# ML estimates for materials that may not exist (not first-principles results)

We ran ML-r²SCAN+rVV10 on a NbSe₂ contact to ML WSe₂ and found that its unrelaxed work of separation is 0.32 J/m².

When a TaS₂ contact to ML α-In₂Se₃ (octahedral In down) is calculated with ML-r²SCAN+rVV10, the unrelaxed work of separation is 0.26 J/m².

We ran ML-r²SCAN+rVV10 on a NbSe₂ contact to ML MoS₂ and found that its unrelaxed work of separation is 0.30 J/m².

We ran ML-r²SCAN+rVV10 on an Os(101̄0) contact to ML BiOCl and found that its unrelaxed work of separation is 0.63 J/m².

We ran ML-r²SCAN+rVV10 on a Pd(110) contact to ML SnS₂ and found that its unrelaxed work of separation is 1.96 J/m².

When a TiTe₂ contact to ML HfS₂ is calculated with ML-r²SCAN+rVV10, the unrelaxed work of separation is 0.25 J/m².

When monolayer HfSe2 on TiSe2 is calculated with ML-r²SCAN+rVV10, the unrelaxed work of separation is 0.25 J/m².

We ran ML-r²SCAN+rVV10 on monolayer PbI2 on Cu3Au(111) and found that its unrelaxed work of separation is 0.39 J/m².

We ran ML-r²SCAN+rVV10 on a VN(100) contact to ML HfS₂ and found that its unrelaxed work of separation is 0.75 J/m².

When a PdTe₂ contact to ML InSe is calculated with ML-r²SCAN+rVV10, the unrelaxed work of separation is 0.28 J/m².

We ran ML-r²SCAN+rVV10 on a PdTe₂ contact to ML MoTe₂ and found that its unrelaxed work of separation is 0.31 J/m².

We ran ML-r²SCAN+rVV10 on monolayer antimonene on Zn(0001) and found that its unrelaxed work of separation is 0.47 J/m².

When an IrTe₂ contact to ML TiS₃ is calculated with ML-r²SCAN+rVV10, the unrelaxed work of separation is 0.33 J/m².

When a TiN(100) contact to ML GaSe is calculated with ML-r²SCAN+rVV10, the unrelaxed work of separation is 0.59 J/m².

We ran ML-r²SCAN+rVV10 on a CoSi₂(110) contact to ML InSe and found that its unrelaxed work of separation is 0.61 J/m².

We ran ML-r²SCAN+rVV10 on a 1T-TaSe₂ contact to ML arsenene and found that its unrelaxed work of separation is 0.28 J/m².

We ran ML-r²SCAN+rVV10 on monolayer HfS2 on Ru(10-10) and found that its unrelaxed work of separation is 2.10 J/m².

When monolayer WSe2 on Mo(100) is calculated with ML-r²SCAN+rVV10, the unrelaxed work of separation is 1.53 J/m².

We ran ML-r²SCAN+rVV10 on a Fe(100) contact to ML MoTe₂ and found that its unrelaxed work of separation is 1.21 J/m².

We ran ML-r²SCAN+rVV10 on a NbC(100) contact to ML Sb₂Te₃ and found that its unrelaxed work of separation is 0.68 J/m².

When a Rh(100) contact to ML GaTe is calculated with ML-r²SCAN+rVV10, the unrelaxed work of separation is 1.64 J/m².

We ran ML-r²SCAN+rVV10 on monolayer BiOBr on Pb(110) and found that its unrelaxed work of separation is 0.29 J/m².

We ran ML-r²SCAN+rVV10 on an IrO₂(110) contact to ML BiOCl and found that its unrelaxed work of separation is 0.82 J/m².

When monolayer ZrSe2 on Ir(110) is calculated with ML-r²SCAN+rVV10, the unrelaxed work of separation is 1.85 J/m².